ML estimates for possibly hypothetical materials (not calculations)

We ran ML-DD-RSH-CAM on the Br$_{\mathrm{Te}}$ defect in ZnCu$_{2}$SiTe$_{3}$S (space group Cm, no. 8) (remark: further charges may be stable) and found that its (+1/0) thermodynamic transition level above the valence band edge is 1.22 eV.
We ran ML-r²SCAN with HSE06 band edges on F on O's site in Sr3ZrSi2O9 (space group P21/c) (remark: further charges may be stable) and found that its (+1/0) thermodynamic transition level above the valence band edge is 5.23 eV.
We ran ML-r²SCAN with HSE06 band edges on the V$_{\mathrm{Hf}}$ defect in SnHfO$_{4}$ (space group I4$_{1}$/a, no. 88) (remark: further charges may be stable) and found that its (+1/0) thermodynamic transition level above the valence band edge is 1.63 eV.
When the Te$_{\mathrm{i}}$ defect in HgZn$_{4}$Te$_{5}$ (space group P$\bar{1}$, no. 2) is calculated with ML-hybrid DFT (HSE06) (remark: further charges may be stable), the (+1/0) thermodynamic transition level above the valence band edge is 0.32 eV.